Estimated by a model fitted to DFT

With surrogate r²SCAN+rVV10, we obtain for Cmcm SrSn(001) on Fm-3m Ca(110) a work of separation of 1.1 J/m². With surrogate r²SCAN+rVV10, we obtain for P63/mmc CuS(0001) on Fd-3m Si(110) (remark: this method failed a lab check: work of separation) a work of separation of 1.6 J/m². With surrogate r²SCAN+rVV10, we obtain for body-centered tetragonal In(110)/NaCl-type ThGe(100) a work of separation of 1.4 J/m². With surrogate r²SCAN+rVV10, we obtain for tetragonal YB$_4$(001)/rhombohedral BaGeF$_6$(10-10) (remark: this method failed a lab check: work of separation) a work of separation of 1.9 J/m². With surrogate r²SCAN+rVV10, we obtain for Ibam V6Si5(010) on Pm-3m ZrRu(110) a work of separation of 4.2 J/m². Calculations on RuAl(110) on CdF2(111) (fluorite structure) with surrogate r²SCAN+rVV10 (remark: this method failed a lab check: a work of adhesion's change between two substrates) yield a work of separation of 1.1 J/m². Calculations on P6222 NbSi2(0001) on Fm-3m PbF2(111) with surrogate r²SCAN+rVV10 (remark: this method failed a lab check: work of separation) yield a work of separation of 1.1 J/m². With surrogate r²SCAN+rVV10, we obtain for hexagonal Hf(10-10)/hexagonal Nd(0001) a work of separation of 2.7 J/m².